Predictions of a model fitted to DFT for real and hypothetical materials.

When Sc₈Cu₄Sn (No. 139) is calculated with ML-r2SCAN meta-GGA, the solar absorptivity of the opaque material is 44 %.
We ran ML-r2SCAN meta-GGA on Sr3LaMn4Sn12 (I4mm) and found that its solar absorptivity of the opaque material is 39 %.
We ran ML-r2SCAN meta-GGA on Ba6Ge2F (P21/c) and found that its solar absorptivity of the opaque material is 59 %.
We ran ML-r2SCAN meta-GGA on Th₈Ge (No. 139) and found that its solar absorptivity of the opaque material is 23 %.
We ran ML-r2SCAN meta-GGA on PdPt₂Sr (No. 160) and found that its solar absorptivity of the opaque material is 40 %.
We ran ML-r2SCAN meta-GGA on Ir₃Zn₂Si₉ (No. 63) and found that its solar absorptivity of the opaque material is 52 %.
When Zn₃RhCa₂ (No. 166) is calculated with ML-r2SCAN meta-GGA, the solar absorptivity of the opaque material is 34 %.
We ran ML-r²SCAN+rVV10 on Bi₂LaSb (No. 123) and found that its solar absorptivity of the opaque material is 27 %.
When PtMg₁₄Ca (No. 187) is calculated with ML-r2SCAN meta-GGA, the solar absorptivity of the opaque material is 15 %.
When Cu3Au-type Pt₃Mg is calculated with ML-r2SCAN meta-GGA, the solar absorptivity of the opaque material is 29 %.
We ran ML-r2SCAN meta-GGA on CaPd₆La₂B (No. 166) and found that its solar absorptivity of the opaque material is 48 %.
When MoNb₂Ti₆ (No. 164) is calculated with ML-r2SCAN meta-GGA, the solar absorptivity of the opaque material is 37 %.
When Ru₅Si₃ (No. 55) is calculated with ML-r2SCAN meta-GGA, the solar absorptivity of the opaque material is 41 %.
We ran ML-r²SCAN+rVV10 on BiSb2Se4 (Cmcm) and found that its solar absorptivity of the opaque material is 43 %.
We ran ML-r2SCAN meta-GGA on VMgNi₅ (No. 150) and found that its solar absorptivity of the opaque material is 32 %.
When Al₃Y₂S₄ (No. 64) is calculated with ML-r2SCAN meta-GGA, the solar absorptivity of the opaque material is 55 %.
We ran ML-r2SCAN meta-GGA on InHg₂Ti₂ (No. 107) and found that its solar absorptivity of the opaque material is 45 %.
We ran ML-r2SCAN meta-GGA on Ag4InSi (F-43m) and found that its solar absorptivity of the opaque material is 28 %.
We ran ML-r2SCAN meta-GGA on Ru₄ScC₄ (No. 142) and found that its solar absorptivity of the opaque material is 45 %.
When Co₄RhNaSe₈ (No. 216) is calculated with ML-r2SCAN meta-GGA, the solar absorptivity of the opaque material is 57 %.
When InSrFe₂ (No. 216) is calculated with ML-r2SCAN meta-GGA, the solar absorptivity of the opaque material is 44 %.
When Ga₂AuRu₃ (No. 26) is calculated with ML-r2SCAN meta-GGA, the solar absorptivity of the opaque material is 37 %.
When MoTi₄ (No. 87) is calculated with ML-r2SCAN meta-GGA, the solar absorptivity of the opaque material is 39 %.
When Ta₈Si₄Pd₃Pt₆ (No. 43) is calculated with ML-r2SCAN meta-GGA, the solar absorptivity of the opaque material is 44 %.